Estimates for ideal, clean interfaces

1. Pnnm CrB4(001) on Pm-3m Cu3Au(111): ML-r²SCAN+rVV10 work of separation 3.69 J/m²
2. Cmcm HfGe2(010) on P-3m1 PtSe2(0001): ML-r²SCAN+rVV10 work of separation 1.27 J/m²
3. Pm-3m PrB6 (111)/Im-3m W (111) interface: ML-r²SCAN+rVV10 work of separation 3.24 J/m²
4. Fm-3m PtIn2 (111)/Pmmn RuB2 (001) interface: ML-r²SCAN+rVV10 work of separation 2.38 J/m²
5. P-3m1 PtSe2 (0001)/Fm-3m Li2Te (111) interface: ML-r²SCAN+rVV10 (remark: this method failed a lab check: work of separation) work of separation 0.37 J/m²
6. Pm-3m ScPt(111) on I4/mmm OsAl2(101): ML-r²SCAN+rVV10 (remark: this method failed a lab check: work of separation) work of separation 3.58 J/m²
7. P2_13 CoSi (100)/Cmc2_1 BaZnF4 (010) interface: ML-r²SCAN+rVV10 (remark: this method failed a lab check: work of separation) work of separation 0.47 J/m²
8. Pm-3m PdCu3(100) on P63/mcm Nb5N6(10-10): ML-r²SCAN+rVV10 work of separation 3.48 J/m²
9. Pnma CoB (210)/Pnma CaH2 (011) interface: ML-r²SCAN+rVV10 (remark: this method failed a lab check: work of separation) work of separation 1.7 J/m²
10. Pb (111)/SrHfO3 (001): ML-r²SCAN+rVV10 (remark: this method failed a lab check: a work of adhesion's change between two substrates) work of separation 0.62 J/m²
11. P6/mmm ZrB2(0001) on F-43m ZnSe(111)A: ML-r²SCAN+rVV10 (remark: this method failed a lab check: work of separation) work of separation 2.14 J/m²
12. P-3m1 NiTe2 (0001)/Fm-3m LaBi (100) interface: ML-r²SCAN+rVV10 work of separation 0.85 J/m²
13. P-3m1 Sb2Te (0001)/P-62m Pd2Si (0001) interface: ML-r²SCAN+rVV10 work of separation 1.26 J/m²
14. Tl(0001) on Ru-ended RuSi(111) (caesium chloride structure): ML-r²SCAN+rVV10 (remark: this method has passed no lab check, and failed one on pairs that react) work of separation 1.86 J/m²
15. Pm-3m CuAu3(100) on Pnma ZrPtGe(100): ML-r²SCAN+rVV10 work of separation 3.91 J/m²
16. P4_2/mnm TaO2 (100)/P4_2/mnm Ti2N (110) interface: ML-r²SCAN+rVV10 work of separation 2.56 J/m²
17. Au (001)/LaGaO3 (010): ML-r²SCAN+rVV10 (remark: this method failed a lab check: a work of adhesion's change between two substrates) work of separation 1.5 J/m²
18. Pm-3m PdCu3(100) on I4/mmm In(110): ML-r²SCAN+rVV10 work of separation 2.58 J/m²
19. P6_3/mmc SrCuAs (10-10)/Imma BaPbO3 (100) interface: ML-r²SCAN+rVV10 work of separation 1.56 J/m²
20. C2/c Cu6Sn5(110) on Pmmn Cu3Ge(001): ML-r²SCAN+rVV10 work of separation 2.1 J/m²
21. Fm-3m Rh(110) on Pm-3m PbTiO3(110): ML-r²SCAN+rVV10 (remark: this method failed a lab check: work of separation) work of separation 2.15 J/m²
22. Fm-3m LaSe (100)/P2_13 RuSi (100) interface: ML-r²SCAN+rVV10 (remark: this method failed a lab check: work of separation) work of separation 2.24 J/m²
23. Cmcm TiSi2 (010)/Pnma NiGe (001) interface: ML-r²SCAN+rVV10 work of separation 2.9 J/m²
24. Cu (111)/S-ended Ti2SC (0001): ML-r²SCAN+rVV10 (remark: this method has passed no lab check, and failed one on pairs that react) work of separation 1.82 J/m²